Machine-learning estimates, not calculations

Fm-3m Co(111) on Cmcm TiSi2(010) was studied in surrogate r2SCAN+rVV10, where its work of interfacial separation equals 4.57 J m⁻².
CaAg (010) [Cmcm]/Sr2NI (11-20) [R-3m] was studied in surrogate r2SCAN+rVV10 (remark: this method failed a lab check: work of separation), where its work of interfacial separation equals 0.75 J m⁻².
Mg(0001) on CoSi(110) (FeSi structure) was studied in surrogate r2SCAN+rVV10 (remark: this method has passed no lab check, and failed one on pairs that react), where its work of separation (WoS) equals 2.03 J m⁻².
Cmc21 SrBi2Ta2O9(100) on I41/a SrZnF4(001) was studied in surrogate r2SCAN+rVV10, where its work of interfacial separation equals 1.54 J m⁻².
Ti2AlC (0001) [P63/mmc]/InGaN2 (100) [Pmc21] [wurtzite (11-20)] was studied in surrogate r2SCAN+rVV10 (remark: this method failed a lab check: work of separation), where its work of interfacial separation equals 4.19 J m⁻².
Within surrogate r2SCAN+rVV10, LaRh (010) [Cmcm]/CdSe (110) [F-43m] (remark: this method failed a lab check: work of separation) is found to have a work of interfacial separation of 1.31 J m⁻².
Within surrogate r2SCAN+rVV10, I4/mmm WSi2(001) on Fd-3m YRh2(100) is found to have a work of interfacial separation of 4.33 J m⁻².
Within surrogate r2SCAN+rVV10, AgMg (110)/tungsten carbide-structured MoC (10−10) (remark: this method has passed no lab check, and failed one on pairs that react) is found to have a work of separation (WoS) of 2.64 J m⁻².
Within surrogate r2SCAN+rVV10, Fm-3m Ca(111) on Amm2 La4O4Se3(100) (remark: this method failed a lab check: work of separation) is found to have a work of interfacial separation of 1.44 J m⁻².
TiNiSn (110) [F-43m]/Al2O3 (100) [C2/m] was studied in surrogate r2SCAN+rVV10, where its work of interfacial separation equals 0.76 J m⁻².
Within surrogate r2SCAN+rVV10, InNbO4 (010) [P2/c]/Sr2Si (100) [Pnma] is found to have a work of interfacial separation of 1.44 J m⁻².
Within surrogate r2SCAN+rVV10, LaNi2 (111) [Fd-3m]/BaS (100) [Fm-3m] (remark: this method failed a lab check: work of separation) is found to have a work of interfacial separation of 0.96 J m⁻².